Machine-learning estimates for real and hypothetical materials

Q: What does ML-r²SCAN+rVV10 give for ScSn2Bi2Au2 (space group Pmna, #53)?
A: The width of the photon-energy range with hyperbolic dispersion is 0.000 eV.

Q: What does ML-DFT (r2SCAN) give for La4Pd3Cu (space group Pmm2, #25)?
A: The width of the photon-energy range with hyperbolic dispersion is 0.000 eV.